Estimates, from a fitted model

ML-estimated band gap [eV]
AlH<sub>3</sub>N<sub>0.75</sub>Y<sub>0.25</sub>Cl<sub>3</sub> 6.23
Na2ZnGeBi4Se10 0.92
CrGaS<sub>9</sub>Tb<sub>4</sub> 1.61
Cs<sub>0.05</sub>SrLi<sub>0.95</sub>H<sub>3</sub> 3.84
Ge0.222Sn0.518V0.21O2 3.21
RbSnCl<sub>3</sub> (rubidium tin trichloride) (No. 221) 2.83
BrCl<sub>2</sub>Rb 2.90
Sb<sub>0.44</sub>As<sub>0.56</sub>B<sub>0.87</sub>In<sub>0.13</sub> 1.24
BCl<sub>2</sub>CsNi<sub>2</sub>O<sub>3</sub> 3.56
K<sub>2</sub>Sb<sub>8</sub>Se<sub>13</sub> 1.20
B<sub>5</sub>CaNaO<sub>9</sub> 5.41
K1.001Sr0.998Gd0.001PO4 7.66
Cd3KAsS6 2.49
AgFe<sub>0.99</sub>Pt<sub>0.01</sub>S<sub>2</sub> 0.79
HgS<sub>4</sub>Y<sub>2</sub> 1.96
GeK<sub>6</sub>Se<sub>10</sub>Sn<sub>3</sub> 1.91
LaSe<sub>0.11</sub>S<sub>1.89</sub> 2.37
PbLaO2I 3.31
BaAgPS3 3.04
Sr<sub>2</sub>As<sub>0.75</sub>N<sub>0.25</sub>I 1.87
Ti3Ni2.84Pt0.16Sb4 0.13
BBaClO<sub>2</sub> 6.25
BiCuOS<sub>0.3</sub>Se<sub>0.7</sub> 0.86
O<sub>18</sub>Se<sub>3</sub>Sr<sub>2</sub>V<sub>4</sub> 2.39